Machine-learning estimates for known or invented materials (not calculations):

ML-r2SCAN+rVV10 run on C4H6O6Zn (space group #14) finished: average electron effective mass = 4.1 m₀
ML-DFT-HSE06 run on gamma-B, H_i (remark: further charges may be stable) finished: E(+/0) - E_VBM = 2.17 eV